Surrogate-model predictions

compound	theory	work of separation [J/m²]
SrMg2As2(0001) (P-3m1) on a K2S(111) (Fm-3m) substrate	ML-estimated r2SCAN+rVV10	0.46